Approximate values from a learned model for possibly hypothetical materials (not first-principles results):

1. I-4 ZnAl2Te4(001) with a Fm-3m RbH(110) overlayer, fit 3: ML-r2SCAN+rVV10 with HSE06 band edges valence-band offset (RbH minus ZnAl2Te4) -0.9 eV